monoclinic Sc₃Ga₃Al [C2/m] by ML-r2SCAN -> root mean square (RMS) electron velocity on the Fermi surface 2.87 ×10⁵ m/s